Surrogate-model predictions

formula; functional; remark; work of separation [J/m2]
Fm-3m Fe3Al(110) on I4/mmm Bi2O2Se(103); surrogate r2SCAN+rVV10; this method failed a lab check: work of separation; 2
Sc5Ge3 (10-10) (P63/mcm)/Ta2Si (101) (I4/mcm) interface; surrogate r2SCAN+rVV10; -; 3.8
film of Y (0001) on CaMoO4 (112); surrogate r2SCAN+rVV10; this method failed a lab check: a work of adhesion's change between two substrates; 3
TbAs (100) (Fm-3m)/CoPt (101) (P4/mmm) interface; surrogate r2SCAN+rVV10; -; 2.4
IrO2 (101) (P42/mnm)/LaZn (111) (Pm-3m) interface; surrogate r2SCAN+rVV10; -; 4.4
CaMg2N2 (10-11) (P-3m1)/BaMgF4 (010) (Cmc21) interface; surrogate r2SCAN+rVV10; -; 0.6
Al (100) (Fm-3m)/Pd3Sn (111) (Pm-3m) interface; surrogate r2SCAN+rVV10; -; 3.1
ThSe (100) (Fm-3m)/LuPO4 (110) (I41/amd) interface; surrogate r2SCAN+rVV10; this method failed a lab check: work of separation; 0.8
TaC (100) (Fm-3m)/AlAs (110) (F-43m) interface; surrogate r2SCAN+rVV10; this method failed a lab check: work of separation; 0.9
NbGa3 (112) (I4/mmm)/Sr2Sn (100) (Pnma) interface; surrogate r2SCAN+rVV10; this method failed a lab check: work of separation; 1.3
Hf3Ge2 (100) (P4/mbm)/W (100) (Pm-3n) interface; surrogate r2SCAN+rVV10; -; 4.9
Imm2 Cu2GeTe3(121) on I4/mcm Ta5Si3(110); surrogate r2SCAN+rVV10; -; 3.1
Zr3AlN (010) (Cmcm)/CaCN2 (11-20) (R-3m) interface; surrogate r2SCAN+rVV10; this method failed a lab check: work of separation; 1.3
V6Si5 (010) (Ibam)/Gd2BiO2 (001) (I4/mmm) interface; surrogate r2SCAN+rVV10; -; 2.4
RhSi (110) (P213)/ScGe2 (010) (Cmcm) interface; surrogate r2SCAN+rVV10; -; 2.5
film of Tl (0001) on Ti-terminated CaTiO3 (010); surrogate r2SCAN+rVV10; this method failed a lab check: a work of adhesion's change between two substrates; 0.6
LaMg (111) (Pm-3m)/Ta2C (01-11) (P-3m1) interface; surrogate r2SCAN+rVV10; -; 2.4
Si3Ge (210) (P-4m2) [diamond structure (310)]/MgB4 (001) (Pnma) interface; surrogate r2SCAN+rVV10; -; 2.4
film of AgMg (110) on Sn-terminated Ti2SnC (0001); surrogate r2SCAN+rVV10; this method has passed no lab check, and failed one on pairs that react; 1.8
Os (0001) (P63/mmc)/In (101) (I4/mmm) interface; surrogate r2SCAN+rVV10; -; 3.1
P63/mmc Er(10-10) on I4/mcm Mo5Si3(101); surrogate r2SCAN+rVV10; -; 3.5
CoGa (110) (Pm-3m)/KErS2 (0001) (R-3m) interface; surrogate r2SCAN+rVV10; this method failed a lab check: work of separation; 0.4
Ni(111) on NaTaO3(120) (orthorhombic perovskite structure); surrogate r2SCAN+rVV10; this method failed a lab check: a work of adhesion's change between two substrates; 1.1
PtCoO2 (0001) (R-3m)/TmIn3 (111) (Pm-3m) interface; surrogate r2SCAN+rVV10; -; 4.6
Pnma BaI2(001) on P-3m1 CaI2(0001); surrogate r2SCAN+rVV10; -; 0.1
RuAl (110) (Pm-3m)/Ti3B4 (001) (Immm) interface; surrogate r2SCAN+rVV10; -; 4.1
SrNbO3 (100) (Pnma)/LiF (100) (Fm-3m) interface; surrogate r2SCAN+rVV10; this method failed a lab check: work of separation; 0.6
Fm-3m Co2FeAl(111) on Pnma SrGd2O4(001); surrogate r2SCAN+rVV10; this method failed a lab check: work of separation; 1.5
K2O (111) (Fm-3m)/CaO2 (001) (I4/mmm) interface; surrogate r2SCAN+rVV10; -; 0.4
Pm-3m SrTiO3(110) on R-3m AgScO2(01-12); surrogate r2SCAN+rVV10; -; 1.3
Cmcm ZrTe5(010) on P63/mmc Ti2GaN(10-10); surrogate r2SCAN+rVV10; -; 0.7
MnPd (110) (P4/mmm)/GeO2 (100) (P42/mnm) interface; surrogate r2SCAN+rVV10; this method failed a lab check: work of separation; 1.6